Does anyone have the ML-estimated thermal conductivity of SnHgS₃ (space group C2/m) handy?
It's 1.2 W m⁻¹ K⁻¹.
The ML-estimated band gap of Rb₂GeBr₆ is on the order of 2.4 eV.
Meanwhile, the ML-estimated Debye temperature of MoP₀.₈Ni₀.₂ is 448 K.
# room-temperature ML-estimated lattice constant c for ZrSiO (P6/mmm)
value = '8.9 Å'
The ML-estimated enthalpy of formation of KYO2 equals -3.10 eV/at..
Likewise, Re₀.₀₁Pt₀.₉₉ possesses an ML-estimated thermal conductivity of 60 W m⁻¹ K⁻¹.
BaMg(SiO3)2 sample notes — ML-estimated thermal conductivity should be 2.4 W/m·K.
Typical ML-estimated C_44 of Al₀.₇₂B₀.₀₈Co₆.₃₂W₀.₈₈: 150 GPa
In V2(SeO4)3, ML-estimated Debye θ is 322 kelvin.
The room-temperature ML-estimated c lattice parameter of BaGe₄O₄ [I4/mcm] comes to 11.61 Å.
Product: MgCrCo (space group F-43m)
ML-estimated lattice parameter a: 8.75 Å
Panel (b): FeGaSr₂O₅, room-temperature ML-estimated band gap 2.2 eV.